Machine-learning estimates for real and hypothetical materials (not simulated directly):

Calculations on SrCd4Se5 (I-4, tetragonal) with ML-DD-r²SCANH with spin-orbit coupling yield an excess of the least direct gap over the band gap by DD-r2SCANH of 0.003 eV.

Calculations on Na4MnAs2S8 (P-1, triclinic) with ML-r²SCAN+rVV10 yield a universal anisotropy index of 0.87.

Calculations on Mg2CaLaSe4 (P2/m, monoclinic) with ML-r²SCAN+rVV10 yield an interband ε2 (0.75 eV) of 0.83.

Calculations on BaBe2CoCu (P-3m1, trigonal) with ML-r²SCAN yield an absorption of a small sphere in water (400 to 700 nm) of 21.5 μm²/μm³.

Calculations on Hf3CZn2 (P4/mmm, tetragonal) with ML-r²SCAN yield a mean sound speed of 2.87 km/s.

Calculations on CsRbB2Te2S2(10-11) (R-3c, rhombohedral) with ML-r²SCAN yield a tensile surface stress averaged over directions of -0.02 N/m.

Calculations on Sr4Pd3Sn (Pmm2, orthorhombic) with ML-r²SCAN yield a Young's modulus of 39.2 GPa.

Calculations on HgGeF6 (P-1, triclinic) (at 300 K) with ML-r²SCAN+U yield a lattice thermal conductivity in 100 nm grains of 1.51 W/(m K).